Estimates, from a fitted model

ML-estimated melting point [K]:
K$_{2}$ZnGe$_{5}$O$_{12}$: 1318
Li$_{3}$NdBr$_{6}$: 796
PCl: 326
cesium strontium iodide: 899
BaIn$_{2}$SiS$_{6}$: 1328
CdAgF3: 964
RbMoF$_{6}$: 618
LuNi$_{9}$C$_{5}$: 1567